Rough figures, taken from calculations and perturbed at random.

Applied to diffusion of nickel-site rhenium via nickel vacancies in fcc nickel, approximate r²SCAN gives the impurity-vacancy binding energy (positive for attraction) as 0.1 eV.
With exchange and correlation described by approximate r²SCAN, the impurity-vacancy binding energy (positive for attraction) for diffusion of tungsten-site gallium via tungsten vacancies in bcc wolfram is about 0.5 eV.
For the impurity-vacancy binding energy (positive for attraction) for diffusion of molybdenum-site platinum via molybdenum vacancies in bcc molybdenum, the approximate r²SCAN value is 0.6 eV.
In the approximate r²SCAN description of diffusion of nickel-site aluminum via nickel vacancies in fcc nickel, the impurity-vacancy binding energy (positive for attraction) is about 0.06 eV.
Within approximate r²SCAN, the impurity-vacancy binding energy (positive for attraction) for diffusion of titanium-site gallium via titanium vacancies in hcp titanium comes to 0.09 eV.
Within approximate r²SCAN, the impurity-vacancy binding energy (positive for attraction) for diffusion of titanium-site aluminum via titanium vacancies in hcp titanium comes to 0.05 eV.
Turning to diffusion of tantalum-site cobalt via tantalum vacancies in bcc elemental tantalum, the approximate r²SCAN impurity-vacancy binding energy (positive for attraction) amounts to 0.4 eV.
Property: impurity-vacancy binding energy (positive for attraction); system: diffusion of platinum-site silicon via platinum vacancies in fcc platinum (remark: The final single points moved r2SCAN's barrier by -0.10 eV, so it depends on the k-points, or on which electronic state a run finds); approximate r²SCAN value: 0.3 eV.
The impurity-vacancy binding energy (positive for attraction) obtained with approximate r²SCAN for Si migration by the vacancy mechanism in Ag (Fm-3m, fcc, on Ag's site, paired with a vacancy of Ag) is 0.13 eV.
Property: impurity-vacancy binding energy (positive for attraction); system: diffusion of iridium-site vanadium via iridium vacancies in fcc iridium; approximate r²SCAN value: about -0.22 eV.
For diffusion of titanium-site silver via titanium vacancies in hcp titanium, approximate r²SCAN gives the impurity-vacancy binding energy (positive for attraction) as 0.21 eV.
The approximate r²SCAN prediction for the impurity-vacancy binding energy (positive for attraction) of diffusion of gold-site germanium via gold vacancies in fcc gold is about 0.2 eV.
